ML estimates for materials that may not exist (not first-principles results):

compound	symmetry	system	functional	remark	formation energy ΔEf with the Fermi level at the center of the bandgap [eV]
cubic BN	-	O_{N}, in the growth that favours it most	ML-r2SCAN with HSE06 band edges	further charges may be stable	1.41
ordered Mg0.5Zn0.5Te0.25Se0.75	C2, #5	V_{Se}, in the growth that favours it most	ML-r2SCAN+rVV10 with HSE06 band edges	further charges may be stable	2.25
ScSiTe3	P-31m	Sb on Te's site, in the growth that favours it most	ML-r2SCAN+rVV10 with HSE06 band edges	further charges may be stable	1.48
Ca4LaO(BO3)3	Cm, #8	H_{i}, in the growth that favours it most	ML-r2SCAN with HSE06 band edges	further charges may be stable	1.29